Approximate values from a learned model for known or invented materials (not calculations):

1. O₆SiV₂ (P4₂/mnm, No. 136): ML-r²SCAN+U predicted electronic band gap 1.10 eV
2. Co₅FeRh₂ (Amm2, No. 38): ML-r2SCAN meta-GGA predicted electronic band gap 0.00 eV
3. SrAc7Ru6Fe2O24 (Amm2): ML-r²SCAN+U predicted electronic band gap 0.00 eV
4. CdCu₂O₈V₂ (P1̄, No. 2): ML-r²SCAN+U predicted electronic band gap 2.06 eV